Estimates, from a fitted model

For each compound: ML-estimated band gap [eV]; ML-estimated thermal conductivity [W/m·K]
AgNbS3 = 0.8 1.14
Te2Mo0.9W0.1 = 0.8 13.6
Li0.9K0.1C2O2 = 3.3 2.96
Cu1.4Ag0.6ZnSnSe4 = 1.0 1.54
Li1.96Ag0.04NiSn3S8 = 1.3 1.25
BaYIO2 (space group Cmcm) = 4.8 2.25
Nd6Sr2FeO12 = 2.5 1.55
Nd3AuFeS7 = 1.2 1.00
TiV2TeO9 (space group Fdd2) = 2.5 1.53
Cr2(SnO2)3 = 1.7 2.56
Cu2ZnSn0.3Si0.7S4 = 2.3 1.96
Co3S2MoO10 = 2.7 2.10
Ba3FeTa2O9 = 2.2 2.12
Cu2Sn0.9Si0.1S3 = 1.2 1.99
Co0.5Cu0.5Al2O4 = 2.8 6.4
Tl4Sb2S5 = 1.7 0.57